Estimates for ideal, clean interfaces

Mo5Si3(110)/Ni3C(01-12) interface by ML-predicted r2SCAN+rVV10 -> work of separation 4.82 J/m²
Ni3C(10-14)/cubic GaN(100) interface by ML-predicted r2SCAN+rVV10 (remark: this method failed a lab check: work of separation) -> work of separation 4.12 J/m²